- melt-quenched amorphous TiCaO$_{x}$ (Ti:Ca = 58:42): ML-r²SCAN+rVV10 (remark: a learned potential made the glass) Young's modulus 95 GPa
- BaSr$_{3}$O$_{4}$ (Fmm2): ML-r²SCAN+rVV10 B$_{0}$ 86 GPa
- ZnSc2VO6 (Cm): ML-r²SCAN+U effective mass (holes) 10.7 mₑ
- B2 KI, (211) slab, from the bulk band edges: ML-HSE06 ionisation energy 5.80 eV